Estimates, from a fitted model

Columns: ML-estimated highest Γ-point phonon frequency [wavenumbers]; ML-estimated fusion temperature [K]; ML-estimated hardness [HV]; ML-estimated Debye temperature [kelvins]
Sr₄Bi₃HO = 855 1200 207 179
GeAs2Se6 = 307 690 83 169
PO = 1018 590 346 298
cesium bromide (Cs₂Br₅) = 224 550 37.1 100
ZnN₄O₁₀ = 1769 460 163 284
barium holmium nitride (Ba₃Ho₂N₄) = 549 1700 486 244
Na₃EuC₆O₁₅ [P1̄] = 1725 880 356 361
KTa(GeS3)3 = 481 1100 237 222
TiZn₀.₉Cl₀.₁Sn [F4̄3m] = 291 1300 413 323
potassium copper sulfide (KCuS₅) = 497 630 148 229
terbium lutetium indium oxide (TbLu₀.₀₄In₀.₉₆O₃) = 626 2300 936 411
K3AsS3 = 372 870 71 210
SrSiF6 = 743 890 260 368
LaMg2F7 = 556 1300 384 442
MnBSe₃ = 785 1100 258 232
sodium rhenium fluoride (Na₂ReF₆) = 640 830 200 287
Tm₃Ge₂S₂ = 290 1900 436 302
Mg₂As₀.₃P₁.₇O₇ = 1222 1500 725 663
CaTa₁₁N₃O₂₄ = 1026 1900 1106 398
TeCl₂ = 314 480 93 148
CuC₅O₂H₅Se₂ = 3390 540 244 242
Fe₂TeCl₆O₂₀ = 1153 470 220 265
Rb3Y3Si2O10 = 969 1800 668 424
EuZn2H6 = 1700 700 316 320
Rb3Sb2H9 = 1805 520 106 176
LaTb₂BrO₄ = 578 2100 434 311
Rb2NaSc0.98Ti0.02F6 = 506 1200 212 352
Mg2SnTe4 [Pnma] = 260 1100 158 187
Ba0.75Cs0.25CNO = 2022 1000 264 199
BaWN2O = 998 1600 704 298
Na₃NO₈ = 1340 620 72 346
sodium nickel antimonide (NaNiSb) = 241 1000 278 234